{"compound": "Tl2CdGeTe4", "space_group": "I-42m", "method": "ML-r2SCAN with spin–orbit coupling", "band gap E_g including spin-orbit coupling (r2SCAN) [eV]": 0.4}
{"compound": "Ba2SrGa2P4", "space_group": "C2/m", "method": "ML-r2SCAN with spin–orbit coupling", "band gap E_g including spin-orbit coupling (r2SCAN) [eV]": 0.4}
{"compound": "Rb4Th2Br3Cl9", "space_group": "C2/c", "method": "ML-r2SCAN with spin–orbit coupling", "band gap E_g including spin-orbit coupling (r2SCAN) [eV]": 4.7}
{"compound": "MgZnSn2As4", "space_group": "I-4", "method": "ML-r2SCAN with spin–orbit coupling", "band gap E_g including spin-orbit coupling (r2SCAN) [eV]": 0.5}
{"compound": "yttrium niobium oxide YNb3O9", "space_group": "No. 11", "method": "ML-r2SCAN with spin–orbit coupling", "band gap E_g including spin-orbit coupling (r2SCAN) [eV]": 3.2}
{"compound": "Ca7MgGe16O40", "space_group": "Cm", "method": "ML-r2SCAN with spin–orbit coupling", "band gap E_g including spin-orbit coupling (r2SCAN) [eV]": 3.6}
{"compound": "BeCu4HgGe2Te6Se2", "space_group": "No. 8", "method": "ML-r2SCAN with spin–orbit coupling", "band gap E_g including spin-orbit coupling (r2SCAN) [eV]": 0.0}
{"compound": "CsAgTlSb", "space_group": "Imm2", "method": "ML-r2SCAN with spin–orbit coupling", "band gap E_g including spin-orbit coupling (r2SCAN) [eV]": 0.5}